Estimates, from a fitted model

For each compound: ML-estimated Debye temperature [K]; ML-estimated formation enthalpy [eV per atom]
europium lanthanum iron antimonide Eu0.0267La0.8633Fe4Sb12.02: 310 -0.22
tantalum vanadium oxide Ta2V2O3: 420 -1.94
LaRhBr: 190 -1.39
monoclinic Gd3Co1.41Ni0.59 intermetallic (C2/m, monoclinic): 180 -0.21
NbCu2 (P6/mmm): 390 -0.04
barium rubidium oxide BaRb4O3: 180 -1.58
HoGe6Ru6: 380 -0.44
Sm4MnGa12 intermetallic: 310 -0.56
Lu2CrGa8 intermetallic: 290 -0.41
bismuth palladium sulfide BiPdS: 200 -0.40
YAl4Ge2Ag: 370 -0.41
Mg2MnRh3 intermetallic: 340 -0.46
manganese zinc boride Mn5ZnB2: 540 -0.28
magnesium tin oxide MgSnO2: 360 -2.17
praseodymium platinum silicide PrPtSi3: 370 -0.83
TmCoN2: 420 -1.04